Task: estimate the ML-r²SCAN+rVV10 result for Co4Sb4Se3O9 (Cm) (remark: without LO-TO splitting).
Answer: top zone-centre optical mode 705 1/cm

Q: What does ML-r²SCAN+rVV10 give for Al14Cu7Ag7PtS30 (P-1) (remark: without LO-TO splitting)?
A: The top zone-centre optical mode is 490 1/cm.

Task: estimate the ML-r²SCAN result for RbEu(SO4)2 (C2/c) (remark: without LO-TO splitting).
Answer: top zone-centre optical mode 1237 1/cm

Task: estimate the ML-r²SCAN result for ordered Zr0.5Ti0.5F3 (Fm-3m) (remark: without LO-TO splitting).
Answer: top zone-centre optical mode 615 1/cm

Task: estimate the ML-r²SCAN result for La14Mg7ScMn7O44 (P-1) (remark: without LO-TO splitting).
Answer: top zone-centre optical mode 727 1/cm

Task: estimate the ML-r²SCAN+U result for Sr3YCrO6 (P-42c) (remark: without LO-TO splitting).
Answer: top zone-centre optical mode 629 1/cm

Task: estimate the ML-r²SCAN+U result for MnCuSbO6 (P-1) (remark: without LO-TO splitting).
Answer: top zone-centre optical mode 724 1/cm

Task: estimate the ML-r²SCAN+U result for Al2CrV3O12 (C2/m) (remark: without LO-TO splitting).
Answer: top zone-centre optical mode 936 1/cm

Task: estimate the ML-r²SCAN result for TiAs2Se2 (R-3m) (remark: without LO-TO splitting).
Answer: top zone-centre optical mode 326 1/cm

Task: estimate the ML-r²SCAN+rVV10 result for SnSeO (P2_1/m) (remark: without LO-TO splitting).
Answer: top zone-centre optical mode 587 1/cm

Task: estimate the ML-r²SCAN result for Ta3NbBi4S4O12 (I-4) (remark: without LO-TO splitting).
Answer: top zone-centre optical mode 854 1/cm

Task: estimate the ML-r²SCAN result for Mn6Ti16In7 (Fm-3m) (remark: without LO-TO splitting).
Answer: top zone-centre optical mode 292 1/cm

Q: What does ML-r²SCAN give for NaAs4O6(N3) (P6/mmm) (remark: without LO-TO splitting)?
A: The top zone-centre optical mode is 2026 1/cm.

Q: What does ML-r²SCAN give for Ra2Zr7MnCdO19 (P2_1) (remark: without LO-TO splitting)?
A: The top zone-centre optical mode is 765 1/cm.

Q: What does ML-r²SCAN+rVV10 give for Sr7LiY16Se24 (Pmm2) (remark: without LO-TO splitting)?
A: The top zone-centre optical mode is 250 1/cm.

Q: What does ML-r²SCAN give for PbDyCuSe3 (Pnma) (remark: without LO-TO splitting)?
A: The top zone-centre optical mode is 195 1/cm.

Task: estimate the ML-r²SCAN result for ErBi2O4Cl (P4/mmm) (remark: without LO-TO splitting).
Answer: top zone-centre optical mode 550 1/cm

Task: estimate the ML-r²SCAN+U result for CdLaMnNbO6 (Pc) (remark: without LO-TO splitting).
Answer: top zone-centre optical mode 734 1/cm

Q: What does ML-r²SCAN give for SbAsSe3 (P2_1/c) (remark: without LO-TO splitting)?
A: The top zone-centre optical mode is 265 1/cm.

Task: estimate the ML-r²SCANh result for calcium selenate (Pbcn) (remark: without LO-TO splitting).
Answer: top zone-centre optical mode 924 1/cm

Task: estimate the ML-r²SCAN+rVV10 result for BeSnMoF7 (Cmc2_1) (remark: without LO-TO splitting).
Answer: top zone-centre optical mode 857 1/cm

Q: What does ML-r²SCAN+U give for AgCrV2O7 (P2/c) (remark: without LO-TO splitting)?
A: The top zone-centre optical mode is 939 1/cm.

Task: estimate the ML-r²SCAN result for CaZn9Ge2O12 (P2_1/c) (remark: without LO-TO splitting).
Answer: top zone-centre optical mode 715 1/cm

Task: estimate the ML-r²SCAN+U result for Rb2Mn4Sn3Cl4F14 (Pbam) (remark: without LO-TO splitting).
Answer: top zone-centre optical mode 500 1/cm

Task: estimate the ML-r²SCAN result for ZrMnSn (Pnma) (remark: without LO-TO splitting).
Answer: top zone-centre optical mode 241 1/cm

Q: What does ML-r²SCAN+rVV10 give for RbScZnTe3 (Cmcm) (remark: without LO-TO splitting)?
A: The top zone-centre optical mode is 237 1/cm.

Q: What does ML-HSE06 give for Cs2K8Al10HfGe9O40 (P-4) (remark: without LO-TO splitting)?
A: The top zone-centre optical mode is 1000 1/cm.

Q: What does ML-r²SCAN give for lithium aluminum oxide (R-3m) (remark: without LO-TO splitting)?
A: The top zone-centre optical mode is 704 1/cm.

Q: What does ML-r²SCAN give for CaTiN (P42/mmc) (remark: without LO-TO splitting)?
A: The top zone-centre optical mode is 661 1/cm.

Task: estimate the ML-r²SCAN result for CsBa3NbO6 (R-3c) (remark: without LO-TO splitting).
Answer: top zone-centre optical mode 645 1/cm

Q: What does ML-r²SCAN give for Ti3MnFe2Co3Sb3 (F-43m) (remark: without LO-TO splitting)?
A: The top zone-centre optical mode is 279 1/cm.

Task: estimate the ML-r²SCAN result for Li2Zn2CdCuO6 (P1) (remark: without LO-TO splitting).
Answer: top zone-centre optical mode 647 1/cm